# Predictions of a model fitted to DFT for materials that may not exist

Task: estimate the ML-r2SCAN with HSE06's shift result for amorphous Si54Fe46 oxide (remark: a learned potential made the glass; this method failed a lab check).
Answer: estimated optical band gap Eg from the Tauc plot 4.5 eV

Task: estimate the ML-r2SCAN with HSE06's shift result for Ga₀.₅₂Zr₀.₂₄Si₀.₂₄Ox glass (remark: a learned potential made the glass; this method failed a lab check).
Answer: estimated optical band gap Eg from the Tauc plot 5.0 eV

Task: estimate the ML-r2SCAN with HSE06's shift result for Ta₀.₆₈Al₀.₂₈W₀.₀₄Ox glass (remark: a learned potential made the glass; this method failed a lab check).
Answer: estimated optical band gap Eg from the Tauc plot 4.6 eV

Q: What does ML-r2SCAN with HSE06's shift give for amorphous Ga64B20Al16 oxynitride with 25% N (remark: a learned potential made the glass; this method failed a lab check)?
A: The estimated optical band gap Eg from the Tauc plot is 3.6 eV.

Q: What does ML-r2SCAN with HSE06's shift give for amorphous Ge15S29Se25Ti31 (remark: a learned potential made the glass; this method failed a lab check)?
A: The estimated optical band gap Eg from the Tauc plot is 1.8 eV.

Task: estimate the ML-r2SCAN with HSE06's shift result for amorphous S80Sc17Y3 oxynitride with 66% N (remark: a learned potential made the glass; this method failed a lab check).
Answer: estimated optical band gap Eg from the Tauc plot 3.7 eV

Q: What does ML-r2SCAN with HSE06's shift give for Nb₀.₅₆Si₀.₂₆Te₀.₁₈Ox glass (remark: a learned potential made the glass; this method failed a lab check)?
A: The estimated optical band gap Eg from the Tauc plot is 4.1 eV.

Task: estimate the ML-r2SCAN with HSE06's shift result for Ti₀.₆₇Pb₀.₃₃Ox glass (remark: a learned potential made the glass; this method failed a lab check).
Answer: estimated optical band gap Eg from the Tauc plot 3.6 eV

Task: estimate the ML-r2SCAN with HSE06's shift result for P₀.₃₉Hf₀.₄Mg₀.₁₂Y₀.₀₉Ox glass (remark: a learned potential made the glass; this method failed a lab check).
Answer: estimated optical band gap Eg from the Tauc plot 6.2 eV

Task: estimate the ML-r2SCAN with HSE06's shift result for amorphous B26Ge5Te69 (remark: a learned potential made the glass; this method failed a lab check).
Answer: estimated optical band gap Eg from the Tauc plot 0.9 eV

Task: estimate the ML-r2SCAN with HSE06's shift result for amorphous Hf58La33Pb9 oxide (remark: a learned potential made the glass; this method failed a lab check).
Answer: estimated optical band gap Eg from the Tauc plot 4.3 eV

Q: What does ML-r2SCAN with HSE06's shift give for tantalum boron oxynitride glass (Ta₀.₉₇B₀.₀₃O₀.₉₈₈N₀.₉₈₈) (remark: a learned potential made the glass; this method failed a lab check)?
A: The estimated optical band gap Eg from the Tauc plot is 3.2 eV.